compound & symmetry & functional & degree of spin polarization of the current [%] \\
\hline
RuZnPt & Cm & ML-r²SCAN & 11 \\
potassium radium plutonium oxide K3RaPu2O6 & P4mm, tetragonal & ML-r²SCAN+U & 100 \\
Nb5Mo5Ir12Rh8 intermetallic & P-3m1, trigonal & ML-r²SCAN & 2 \\
Au3USc2Eu2O12 & Cmc21, orthorhombic & ML-r²SCAN & 97 \\